Calculated results with some random noise added

elemental silicon, As_{Si}–Pt_{Si} complex
functional: approximate hybrid DFT (HSE06)
E_bind for Fermi energy at mid-gap (energy cost of separating the pair): 0.65 eV

magnesium monoxide, Li_{Mg}–V_{Mg} complex
functional: approximate hybrid DFT (HSE06)
E_bind for Li_{Mg}⁻¹ + V_{Mg}⁰ ⇌ (Li_{Mg}-V_{Mg})⁻¹ (energy cost of separating the pair): 0.45 eV

cubic boron nitride, V_{N}–H_{i} complex
functional: approximate hybrid DFT (HSE06)
remark: v_N–H_i can rearrange into a lower defect; v_N can rearrange into a lower defect
E_bind for V_{N}⁺¹ + H_{i}⁰ ⇌ (V_{N}-H_{i})⁺¹ (energy cost of separating the pair): 4.14 eV

gallium mononitride, O_{N}–V_{Ga} complex
functional: approximate hybrid DFT (HSE06)
E_bind for O_{N}⁺¹ + V_{Ga}⁻² ⇌ (O_{N}-V_{Ga})⁻¹ (energy cost of separating the pair): 1.97 eV

beta-trisilicon tetranitride (P63/m), Al_{Si}–Si_{N} complex
functional: approximate hybrid DFT (HSE06)
E_bind for Al_{Si}⁻¹ + Si_{N}⁻¹ ⇌ (Al_{Si}-Si_{N})⁻² (energy cost of separating the pair): -1.49 eV

monoclinic zirconium(IV) oxide (P21/c), Si_{Zr}–Si_{Zr} complex
functional: approximate hybrid DFT (HSE06)
remark: some electrons of Si_Zr–Si_Zr(-2) may be the host's own
E_bind for Si_{Zr}⁻¹ + Si_{Zr}⁻¹ ⇌ (Si_{Zr}-Si_{Zr})⁻² (energy cost of separating the pair): 0.93 eV

zinc monoxide, Mg_{Zn}–N_{O} complex
functional: approximate hybrid DFT (HSE06)
E_bind for Fermi energy at the conduction band edge (energy cost of separating the pair): -0.22 eV

hafnon (hafnium(IV) silicate), Si_{Hf}–Ti_{Hf} complex
functional: approximate hybrid DFT (HSE06)
E_bind for neutral defects (energy cost of separating the pair): 0.44 eV

cubic Y2O3 (Ia-3), N on O's site next to N on O's site
functional: approximate hybrid DFT (HSE06)
E_bind for N_{O}⁰ + N_{O}⁺¹ ⇌ (N_{O}-N_{O})⁺¹ (energy cost of separating the pair): 3.03 eV

indium monophosphide, Mg_{In}–O_{P} complex
functional: approximate hybrid DFT (HSE06)
E_bind for Fermi energy at the conduction band edge (energy cost of separating the pair): 0.75 eV

rutile germanium(IV) oxide (P42/mnm), Ga_{Ge}–Si_{Ge} complex
functional: approximate hybrid DFT (HSE06)
E_bind for Ga_{Ge}⁻¹ + Si_{Ge}⁰ ⇌ (Ga_{Ge}-Si_{Ge})⁻¹ (energy cost of separating the pair): 0.41 eV

theta-Al2O3 (C2/m), Hf on Al's site next to N on O's site
functional: approximate hybrid DFT (HSE06)
E_bind for Fermi energy at mid-gap (energy cost of separating the pair): 1 eV

4H-SiC (P63mc), interstitial N next to interstitial O
functional: approximate hybrid DFT (HSE06)
remark: N_i–O_i can rearrange into a lower defect; N_i can rearrange into a lower defect
E_bind for Fermi energy at the valence band edge (energy cost of separating the pair): 1.63 eV

gallium monoarsenide, Be_{Ga}–Si_{As} complex
functional: approximate hybrid DFT (HSE06)
E_bind for Be_{Ga}⁻¹ + Si_{As}⁻¹ + 2 h⁺ ⇌ (Be_{Ga}-Si_{As})⁰ (energy cost of separating the pair): -0.18 eV

molybdenite (moly disulfide) (P63/mmc), C_{S}–O_{S} complex
functional: approximate hybrid DFT (HSE06)
remark: C_S–O_S(0) has its parts in two layers
E_bind for neutral defects (energy cost of separating the pair): 0.87 eV

alpha-quartz silicon(IV) oxide, Ga_{Si}–K_{i} complex
functional: approximate hybrid DFT (HSE06)
E_bind for Ga_{Si}⁰ + K_{i}⁺¹ ⇌ (Ga_{Si}-K_{i})⁺¹ (energy cost of separating the pair): 0.59 eV

aluminium arsenide, C_{As}–H_{i} complex
functional: approximate hybrid DFT (HSE06)
E_bind for neutral defects (energy cost of separating the pair): 2.83 eV

rhombohedral LaAlO3 (R-3c), Si on Al's site next to a vacancy of Al
functional: approximate hybrid DFT (HSE06)
remark: the host may rearrange around Si_Al–v_Al(+1)
E_bind for Si_{Al}⁺¹ + V_{Al}⁰ ⇌ (Si_{Al}-V_{Al})⁺¹ (energy cost of separating the pair): -0.11 eV

germanium, Ga_{Ge}–Si_{Ge} complex
functional: approximate hybrid DFT (HSE06)
E_bind for Ga_{Ge}⁻¹ + Si_{Ge}⁰ ⇌ (Ga_{Ge}-Si_{Ge})⁻¹ (energy cost of separating the pair): 0.09 eV

ordered Hf0.5Zr0.5O2 (Pc), Al_{Zr}–C_{O} complex, chemically ordered alloy
functional: approximate hybrid DFT (HSE06)
E_bind for Al_{Zr}⁻¹ + C_{O}⁺¹ ⇌ (Al_{Zr}-C_{O})⁰ (energy cost of separating the pair): 1.35 eV

cubic BAs (F-43m), vacancy of As next to interstitial H
functional: approximate hybrid DFT (HSE06)
remark: v_As–H_i can rearrange into a lower defect; v_As(+1) can rearrange into a lower defect
E_bind for V_{As}⁺¹ + H_{i}⁰ ⇌ (V_{As}-H_{i})⁺¹ (energy cost of separating the pair): 3.56 eV

beta-gallium sesquioxide (C2/m), Be_{Ga}–V_{Ga} complex
functional: approximate hybrid DFT (HSE06)
remark: Be_Ga–v_Ga(-4) may not be converged; Be_Ga–v_Ga can rearrange into a lower defect; v_Ga can rearrange into a lower defect
E_bind for Fermi energy at the conduction band edge (energy cost of separating the pair): -0.89 eV

m-hafnium(IV) oxide, Al_{Hf}–Si_{Hf} complex
functional: approximate hybrid DFT (HSE06)
remark: the host may rearrange around Al_Hf–Si_Hf(+2); the host may rearrange around Al_Hf(+1)
E_bind for Al_{Hf}⁺¹ + Si_{Hf}⁺¹ ⇌ (Al_{Hf}-Si_{Hf})⁺² (energy cost of separating the pair): 0.86 eV

tetragonal strontium titanium trioxide (I4/mcm), La_{Sr}–Nb_{Ti} complex
functional: approximate hybrid DFT (HSE06)
remark: sensitive to the host's soft mode; the perfect host can distort, which the reference lacks
E_bind for neutral defects (energy cost of separating the pair): -0.34 eV